Rough figures, taken from calculations and perturbed at random.

Our approximate HSE06 hybrid DFT estimate of the migration barrier in all three dimensions for diffusion of interstitial S in TiO2 (I41/amd, anatase, charge state +2) is about 0.91 eV.
This section concerns diffusion of interstitial Mn in SiC (P63mc, 4H, charge state +2, unpaired electrons: 5), whose migration barrier in the (0 0 1) plane in approximate HSE06 hybrid DFT is about 2.49 eV.
The predicted migration barrier in all three dimensions for vacancy-mediated B diffusion on the Ge sublattice in Ge (Fd-3m, diamond-cubic, charge state -1) (remark: At the lowest form or the saddle a carrier is only weakly bound, and spreads over much of the supercell), using approximate r2SCAN meta-GGA, is about 2.5 eV.
Note that the approximate r2SCAN meta-GGA migration barrier in the (0 0 1) plane for S migration by the vacancy mechanism in La2O3 (P-3m1, hexagonal, on O's site, paired with a vacancy of O, charge 0) (remark: At the highest saddle the closed shell isn't the lowest electronic state; In r2SCAN a state with 2 unpaired electrons is lower at the lowest form or the saddle, and no path was calculated in it) is 3.32 eV.
As for W migration by the interstitial mechanism in BN (P63/mmc, hexagonal, charge +2, unpaired electrons: 2), the migration barrier in the (0 0 1) plane with approximate HSE06 hybrid DFT comes out at about 2.07 eV.
With approximate HSE06 hybrid DFT, the migration barrier in all three dimensions for diffusion of interstitial Ge in Y2O3 (Ia-3, bixbyite, charge state +4) is 2.4 eV.
Approximate r2SCAN meta-GGA puts the barrier to migration in the [0 0 1] direction for diffusion of interstitial Ti in Si3N4 (P63/m, β-phase, charge state +2, unpaired electrons: 2) at 0.71 eV.
The approximate r2SCAN meta-GGA result for the migration barrier in all three dimensions of F migration by the vacancy mechanism in GeO2 (P42/mnm, rutile, on O's site, paired with a vacancy of O, charge +1) is 4.01 eV.
The short answer is that the approximate HSE06 hybrid DFT migration barrier in all three dimensions for diffusion of interstitial Si in Y2O3 (Ia-3, bixbyite, charge state 0) is about 1.04 eV.
The approximate HSE06 hybrid DFT migration barrier in all three dimensions for diffusion of interstitial vanadium in Al5Y3O12 (Ia-3d, garnet, charge state +2, unpaired electrons: 3) is about 0.70 eV.
For reference, the approximate HSE06 hybrid DFT migration barrier in all three dimensions for diffusion of interstitial Ta in GaP (F-43m, zinc-blende, charge state 0, unpaired electrons: 1) (remark: The search reached its limit of time before it had tried every likely hop, so a lower path is likelier than usual; If the spin changes on the way, to 3 unpaired electrons, the barrier in r2SCAN could be as low as 1.66 eV; If the spin changes on the way, to 3 unpaired electrons, the barrier in HSE06 could be as low as 1.70 eV) is about 1.86 eV.
For diffusion of interstitial In in Ga2O3 (C2/m, β-phase, charge state +3) (remark: In r2SCAN a form with the displaced host atom further from the guest, or the host further rearranged, lies up to 0.2 eV below the lowest compact form), the approximate r2SCAN meta-GGA barrier to migration in the [0 1 0] direction is 0.7 eV.
According to approximate r2SCAN meta-GGA, the migration barrier in all three dimensions for diffusion of interstitial Ni in Ge (Fd-3m, diamond-cubic, charge state 0) equals about 0.4 eV.
For Mg migration by the vacancy mechanism in Al2O3 (R-3c, corundum, on Al's site, paired with a vacancy of Al, charge -4) (remark: 1 of the search's elastic bands or relaxations gave no result, which could hide a lower path; The guest and the vacancy have formal charges of one sign, so they may repel, and be kept together only by the definition), the migration barrier in the (0 0 1) plane at the approximate r2SCAN meta-GGA level of theory is 2.47 eV.
Approximate r2SCAN meta-GGA | diffusion of interstitial Ni in TiO2 (P42/mnm, rutile, charge state +2, unpaired electrons: 2) (remark: By the program's test, r2SCAN's top is a crossing of two electronic states, and not a smooth saddle) | barrier to migration in the [0 0 1] direction | 1.18 eV
